About these data: all values are estimated by a machine-learned model of the named method and are neither calculated nor measured. Some random noise has been added.

The ML-r2SCAN data give the work of separation (relaxed, with the impurity staying on whichever surface gives the lower energy) for Bi(0001) on ruthenium diboride-type RuB2(110) with Cl at a dose of 1.3e15 cm^-2 where the two meet (remark: not checked against measurements) as 0.80 J/m2.
The ML-r2SCAN+rVV10 relaxed separation energy per unit area for the Ru(0001)-on-Si-ended La2SiO5(010) (X1 oxyorthosilicate structure) interface carrying C at 1/3 monolayer coverage (remark: this method failed a lab check: a work of adhesion's change between two substrates) is 1.1 J/m².
For an extra vanadium atom between lattice sites and Sn substituting for Cu on neighbouring sites in Cu2O, the pair binding strength (energy by which the neutral pair lies below its separate neutral constituents) expected from ML-HSE06 is 1.3 eV.
Here the binding energy of the added interstitial for the Co interstitial trapped by a vacant site bordered by three B in substitutional positions in Si (remark: all defects neutral) is given by ML-HSE06 as about 3.1 eV.
The ML-HSE06 data give the neutral complex binding energy for one Hf atom in place of a host Si atom and the Nb interstitial side by side in silicon as about 0.87 eV.
Method: ML-HSE06; property: complex binding energy (sum of the two neutral formation energies minus that of the neutral pair); structure: substitutional Sb on the As site directly beside a single Fe atom replacing In in InGaAs2; value: 0.4 eV.
The ML-HSE06 data give the neutral-pair binding energy (positive when the pair is more stable than its separate neutral parts) for a defect pair in SrTiO3 with the Ag interstitial next to the Au_i defect as 1.87 eV.
The table lists the ML-r2SCAN best-site segregation energy for the Ru2Si/SiGe(110) interface with a single Ga atom replacing Si (remark: an idealized interface) as -0.7 eV.
Entry for TiAl(101) on tetragonal zirconia-type HfO2(101) with an amount of S equivalent to 0.29 ML trapped beneath the film (remark: this method failed a lab check: a work of adhesion's change between two substrates): ML-r2SCAN+rVV10 interfacial work of separation (both surfaces relaxed, impurity retained by the one that binds it more strongly) = about 0.93 J/m2.
The predicted relaxed interfacial work of separation for an overlayer of Au(111) on Ta2Si(112) (CuAl2 structure) with 11.4 atoms of H per square nanometre at the buried interface (remark: this method has passed no lab check, and failed one on pairs that react), using ML-r2SCAN+rVV10, is 1.6 J/m².
ML-HSE06 | the F_i defect trapped by the dopant-decorated vacancy C3V in silicon | capture energy (drop in energy on adding one neutral interstitial to the neutral cluster) | 3.71 eV
Going by ML-r2SCAN+rVV10, the separation energy per unit area (after relaxation, impurity kept on the side that minimizes the energy) for CuZn(110) on ζ-Fe2N-type Mo2C(111) with F at an areal density of 3.4 nm^-2 between them (remark: this method has passed no lab check, and failed one on pairs that react) should be 1.6 J/m².
The ML-HSE06 number for the defect-pair binding energy of interstitial Ta and the As_Hf substitutional defect side by side in HfO2 (Pca21) (remark: all defects neutral) is 3.9 eV.
When an extra Mn atom between lattice sites in the interfacial region of Nb3Ge (A15)/Si(001) (remark: an idealized interface) is treated with ML-r2SCAN, the segregation energy per atom (most stable interface position minus a position inside the semiconductor) is about -2.7 eV.
This section concerns the Al interstitial in the first coordination shell of Si on the Ga sublattice in wurtzite GaN, whose binding energy (energy released when two neutral defects form a neutral pair) in ML-HSE06 is 0.55 eV.
In this work, the minimum segregation energy (interface minus semiconductor interior, at the most favourable site) for La on Si(110) with a substitutional P atom at the interface (remark: an idealized interface) at the ML-r2SCAN level is -2.0 eV.
For a system consisting of SiGe, ordered as zinc blende (the real alloy is random) containing a vacant Si site and an interstitial Sc atom as nearest neighbours (remark: all defects neutral), the ML-HSE06 defect-pair binding energy is 3.49 eV.
For the defect binding energy (pair and separate parts all uncharged, positive means bound) for S substituting for O next to a single Bi atom replacing O in rock-salt MgO, the ML-HSE06 value is 0.5 eV.
